Estimates from a network trained on simulations for known or invented materials (not simulated directly)

| formula | space group | case | method | remark | result |
|---|---|---|---|---|---|
| Fr2ZnF4 | I4/mmm | - | ML-DFT-r2SCAN | - | enthalpy of formation -2.80 eV/atom |
| MoO(PF6)F3 | P21/c, monoclinic | - | ML-DFT-HSE06 | - | predicted band-gap energy 5.29 eV |
| amorphous (SnO2)0.66(TiO2)0.277(Al2O3)0.064 | - | - | ML-r2SCAN+rVV10 | a learned potential made the glass | formation energy per atom -2.31 eV/atom |
| In2AsP | P-4m2 | interstitial Ni | an ML model of the study of a defect (r2SCAN+rVV10, against HSE06's band edges) | further charges may be stable | defect formation energy for a midgap Fermi level, minimized over the allowed atomic chemical potentials 1.78 eV |